Surrogate-model predictions

compound & method & remark & result \\
\hline
NiAs(10-10) [P6₃/mmc] on top of HfO₂(10-1) [P2₁/c] & ML-r2SCAN+rVV10 & this method failed a lab check: work of separation & work of separation per unit area 0.59 J m-2 \\
Cmce Ga(001) on I4/mmm MoSi2(101) & ML-r2SCAN+rVV10 & - & work of separation per unit area 2.16 J m-2 \\
Fm-3m La(111) on P6/mmm TiB2(10-12) & ML-r2SCAN+rVV10 & - & work of separation per unit area 3.52 J m-2 \\
Ru(0001)/Al-terminated Ti₂AlC(0001) & ML-r2SCAN+rVV10 & this method has passed no lab check, and failed one on pairs that react & interface separation energy 4.56 J m-2 \\